Within ML-r2SCAN, AsHfZn3 [Cmcm] is found to have a bulk modulus (K) of 105 GPa. Ba3Ra2Zn5Pb5F30 [P-1] was studied in ML-r2SCAN, where its bulk modulus (K) equals 58 GPa. BaTeF6 [R-3] was studied in ML-r2SCAN, where its bulk modulus (K) equals 30 GPa. Nb13V2Cr13Fe2 [P-1] was studied in ML-r2SCAN, where its bulk modulus (K) equals 164 GPa. kesterite Ag2ZnGeSe4 was studied in ML-r2SCAN, where its bulk modulus (K) equals 56 GPa. BaMg2As2 [P63/mmc] was studied in ML-r²SCAN+rVV10, where its bulk modulus (K) equals 50 GPa. Ca2ZnAg5 [Amm2] was studied in ML-r2SCAN, where its bulk modulus (K) equals 58 GPa. Within ML-r2SCAN, MgTaZnAg [Pmmm] is found to have a bulk modulus (K) of 112 GPa. Hf12Mn3Ag5Sb7 [P6_3/mmc] was studied in ML-r2SCAN, where its bulk modulus (K) equals 112 GPa. Within ML-r2SCAN, Ca2MgMo3Au4 [P-4m2] is found to have a bulk modulus (K) of 102 GPa. CaAg2GeF8 [P2/m] was studied in ML-r2SCAN, where its bulk modulus (K) equals 31 GPa. Within ML-r2SCAN, Na2PtO2 [Immm] is found to have a bulk modulus (K) of 72 GPa. HfZr2Al4Zn8Pt2 [C2/m] was studied in ML-r2SCAN, where its bulk modulus (K) equals 129 GPa. Y2TaTe5 [Pnma] was studied in ML-r²SCAN+rVV10, where its bulk modulus (K) equals 55 GPa. ZrRu5Al7 [Imm2] was studied in ML-r2SCAN, where its bulk modulus (K) equals 181 GPa. Within ML-r2SCAN, La3Mg2Cu [Cmmm] is found to have a bulk modulus (K) of 37 GPa.